| formula | symmetry | system | functional | remark | (+/0) charge transition level above the VBM [eV] |
|---|---|---|---|---|---|
| MgZn2O3 | Imm2 | Sn on Zn's site | ML-DD-RSH-CAM | further charges may be stable | 4.54 |
| F8K2PbRb | P2/m, #10 | Pd at the Pb position | ML-r2SCAN with HSE06 band edges | further charges may be stable | 1.39 |
| LiNbF6 | R-3 | F vacancy | ML-DD-RSH-CAM | further charges may be stable | 8.22 |
| CaNb2O6 | C2/m, #12 | H interstitial | ML-DD-RSH-CAM | further charges may be stable | 5.13 |
| Zn4Te3S | P-43m | Te on Zn's site | ML-r2SCAN+rVV10 with HSE06 band edges | further charges may be stable | 0.48 |
| AlGe3N5 | Cmc21, #36 | N vacancy | ML-DFT-HSE06 | further charges may be stable | 2.58 |
| CaCu2S2 | P-3m1 | Cl on S's site | ML-DFT-HSE06 | further charges may be stable | 2.39 |
| MoO6Sr3 | R-3, #148 | O vacancy | ML-DD-RSH-CAM | further charges may be stable | 4.78 |
| ordered Mg0.75Zn0.25Te | P-43m, #215 | Zn-on-Te antisite | ML-DFT-HSE06 | further charges may be stable | 1.54 |
| Sr2HfO4 | C2/m | O vacancy | ML-r2SCAN with HSE06 band edges | further charges may be stable | 4.09 |
| HgZnS2 | Pmn21 | La on Hg's site | ML-DFT-HSE06 | further charges may be stable | 1.48 |
| antifluorite Be2C | - | N at the C position | ML-DD-RSH-CAM | further charges may be stable | 2.06 |
| BeHfO6W | Pmn21, #31 | interstitial W | ML-r2SCAN with HSE06 band edges | further charges may be stable | 3.65 |
| MoN2 | P63/mmc, #194 | C at the N position | ML-DD-RSH-CAM | further charges may be stable | 0.01 |
| KNdTe2 | R-3m, #166 | interstitial K | ML-r2SCAN+rVV10 with HSE06 band edges | further charges may be stable; 4f levels left out | 1.84 |
| H6Na2Pt | Fm-3m, #225 | Mg at the Na position | ML-r2SCAN with HSE06 band edges | further charges may be stable | 4.48 |
| Cu3NbSe4 | P-43m, #215 | Cu-on-Nb antisite | ML-r2SCAN+rVV10 with HSE06 band edges | further charges may be stable | 0.37 |
| C20H14BN | P21, #4 | interstitial B | ML-r2SCAN with HSE06 band edges | further charges may be stable | 1.48 |
| ordered In0.25Ga0.75N | P-43m, #215 | Sb at the N position | ML-DFT-HSE06 | further charges may be stable | 0.95 |
| AgBS2 | I-42d, #122 | B-on-S antisite | ML-r2SCAN with HSE06 band edges | further charges may be stable | 0.63 |
| Ca3O9Si2Zr | P21/c, #14 | Cl at the O position | ML-DFT-HSE06 | further charges may be stable | 5.25 |
| NbSbO4 | Pna21 | interstitial H | ML-DFT-HSE06 | further charges may be stable | 3.11 |
| BaGeO3 | P212121 | N on O's site | ML-DFT-HSE06 | further charges may be stable | 1.67 |
| Os2Si3 | Pbcn, #60 | Sb at the Si position | ML-DFT-HSE06 | further charges may be stable | 1.42 |
| Cu3Ga3Te4Se2 | C2 | Al on Cu's site | ML-r2SCAN+rVV10 with HSE06 band edges | further charges may be stable | 1.11 |
| Cd2GeSiP4 | I-4 | P vacancy | ML-DD-RSH-CAM | further charges may be stable | 0.82 |
| ordered GaSb0.5As0.5 | I-42d, #122 | Si at the Ga position | ML-r2SCAN+rVV10 with HSE06 band edges | further charges may be stable | 1.08 |
| O8SeTe3 | P-1, #2 | C at the O position | ML-r2SCAN+rVV10 with HSE06 band edges | further charges may be stable | 1.97 |
| S4ScTl5 | C2/m, #12 | interstitial Tl | ML-DFT-HSE06 | further charges may be stable | 0.78 |
| BeCd4Se5 | I-4, #82 | I at the Se position | ML-r2SCAN+rVV10 with HSE06 band edges | further charges may be stable | 1.95 |
| Cl6PdRb2 | Fm-3m, #225 | interstitial Rb | ML-DFT-HSE06 | further charges may be stable | 1.87 |
| AlNbO4 | C2/m, #12 | Li interstitial | ML-DFT-HSE06 | further charges may be stable | 4.43 |